Machine-learning estimates, not calculations

According to ML-estimated r2SCAN+rVV10, a TiW (100) [bcc (100)]/Au (100) stack has a work of separation of 4.12 J/m².
At the ML-estimated r2SCAN+rVV10 level, Fm-3m VN(100) on Fm-3m Ir(110) shows a work of separation of 3.21 J/m².